crystal  symmetry  functional  atomization energy per atom with SOC [eV/atom]
Mn$_4$Co$_7$As$_6$  Im-3m  ML-r2SCAN meta-GGA  3.95